# Estimates from a network trained on simulations for real and hypothetical materials

We ran ML-r²SCAN+rVV10 on amorphous Ni59Bi19Ta18Ti4 oxide (remark: a learned potential made the glass) and found that its formation energy is -2.00 eV/atom.
We ran ML-r2SCAN on the (010) surface of LiBa2GaS4 (Pmn21) (from the bulk band edges) and found that its ionization potential is 5.21 eV.
We ran ML-r²SCAN+rVV10 on the Mg2Sn(110)/KAgO(110) interface (remark: this method failed a lab check) and found that its work of separation is 0.90 J/m².
When Co replacing N in gallium nitride (GaN) (F-43m, No. 216) (in the growth that favours it most) is calculated with ML-r²SCAN with HSE06 band edges (remark: further charges may be stable), the formation energy with Fermi level in mid gap is 4.54 eV.
We ran ML-r²SCAN with HSE06 band edges on AuZn on GaAs(110) (remark: this method failed a lab check) and found that its electron barrier is 0.86 eV.
We ran ML-r2SCAN on Hf2Ca3Zn (P4/mmm, No. 123) and found that its formation energy is 0.06 eV/atom.
We ran ML-PBEsol on Rh2B (I4/mcm, No. 140) and found that its resistivity at 300 K is 23.3 μΩ cm.
We ran ML-r²SCAN+rVV10 on the Na(100)/Ti(0001) interface (remark: this method failed a lab check) and found that its work of separation is 1.31 J/m².